These notes report only estimates from a machine-learned model of what the named methods would give, not calculations or measurements. Some random noise has been added.

The ML-HSE06 prediction for the binding energy of the added interstitial of the molybdenum interstitial bound to a vacant site bordered by three Si in substitutional positions in diamond-cubic Ge (Fd-3m) (remark: all defects neutral) is about 3.8 eV.
Using ML-HSE06, we find that the incremental binding energy (separate cluster and interstitial minus the combined complex, all neutral) for a monovacancy with one S substituted in its first shell in diamond-cubic Ge after capturing an extra zirconium atom between lattice sites is about 3.4 eV.
ML-HSE06 puts the neutral-interstitial binding energy for diamond-cubic Ge (Fd-3m) containing the C_i defect attached to a vacancy with one P on neighbouring lattice sites at 4.0 eV.
This section concerns the N-In pair (N_{Ge}–In_{Si}) in zinc-blende Si0.5Ge0.5 (ordered arrangement of the alloy atoms), whose binding energy (positive if they attract) (between neutral defects) in ML-HSE06 is 2.1 eV.
Q: What is the ML-HSE06 association energy (neutral defects, positive means attraction) for Co on Si's site next to S on Si's site in diamond cubic Si (Fd-3m)? A: about 2.21 eV.
For a substitutional cobalt dopant paired with a substitutional manganese dopant in diamond-cubic germanium, the complex binding energy (energy released on pairing) for neutral defects at the ML-HSE06 level of theory is 1.2 eV.
Applied to an interstitial zirconium atom bound to a vacancy whose nearest neighbours include one Ge in diamond cubic Si (Fd3̄m), ML-HSE06 gives the neutral-interstitial binding energy as 3.7 eV.
In the case of the defect in α-Ge made by adding the Nb_i defect to the vacancy-dopant cluster C3V (remark: all defects neutral), the stepwise interstitial binding energy from ML-HSE06 is about 5.5 eV.
Entry for Mg on Ge's site next to Zn on Si's site in zinc-blende SiGe (F-43m, an ordered alloy): ML-HSE06 binding energy (positive if they attract) (between neutral defects) = 1.24 eV.
According to ML-HSE06, the binding energy of the complex (positive if bound) for neutral pair from neutral constituents for a C–N defect pair ($\mathrm{C_{i}}$–$\mathrm{N_{Si}}$) in elemental silicon equals 2.8 eV.
ML-HSE06 puts the binding energy of the added interstitial for interstitial manganese attached to a cluster of four Bi substituted next to a vacancy in diamond cubic Si (Fd-3m) (remark: all defects neutral) at 1.1 eV.
As for the C3SV complex in Ge, the full dissociation energy (cost of separating the cluster into a vacancy and individual dopants, all neutral) with ML-HSE06 comes out at 3.0 eV.
For the defect in diamond cubic Si (Fd-3m) made by adding the Ti_i defect to the vacancy-centred In2V cluster, we find the ML-HSE06 capture energy (drop in energy on adding one neutral interstitial to the neutral cluster) to be 1.6 eV.
ML-HSE06 predicts the pair binding energy for neutral defects (positive means attraction) for interstitial Co next to interstitial Nb in zinc-blende SiGe (F-43m, an ordered alloy) to be about 1.13 eV.
Q: What is the ML-HSE06 pair binding energy for neutral defects (isolated defects minus complex) for the (Ru_{Ge}–Ti_{i}) defect complex in Ge? A: about 2.2 eV.
The entry for a tantalum substitutional on silicon paired with an yttrium substitutional on germanium in zinc-blende Si0.5Ge0.5 (ordered alloy) records the ML-HSE06 binding energy (positive if they attract) (between neutral defects) as 3.70 eV.
